Machine-learning estimates for materials that may not exist

ML-r²SCAN gives La3InNi5B2Pd4 in R-3m a ρ0λ along the best axis of 20 ×10⁻¹⁶ Ω m².

ML-r²SCAN gives Ca4Ga14NiPd in P1, No. 1 a ρ0λ along the best axis of 16 ×10⁻¹⁶ Ω m².

ML-r²SCAN+U predicts that ZnInCu2Ni3O9 in Cmcm has a ρ0λ along the best axis of 34 ×10⁻¹⁶ Ω m².

ML-r²SCAN+U predicts that MnO6PtSb in P-31c, No. 163 has a ρ0λ along the best axis of 53 ×10⁻¹⁶ Ω m².

ML-r²SCAN predicts that La3Ir4Sn4 in P4/mmm has a ρ0λ along the best axis of 20 ×10⁻¹⁶ Ω m².

ML-r²SCAN predicts that Bi20Co3Pd4Zr6 in P2/m, No. 10 has a ρ0λ along the best axis of 22 ×10⁻¹⁶ Ω m².

ML-r²SCAN gives CaY2Zn3 in P4/mmm, No. 123 a ρ0λ along the best axis of 14 ×10⁻¹⁶ Ω m².

ML-r²SCAN predicts that CFe2Ga2Y2 in C2/m, No. 12 has a ρ0λ along the best axis of 18 ×10⁻¹⁶ Ω m².